- SrTi4(AsO4)6 (space group P-1, No. 2): ML-r²SCAN predicted band gap 3.45 eV
- La2Y3Sn (space group Cmmm, No. 65): ML-r²SCAN predicted band gap 0.00 eV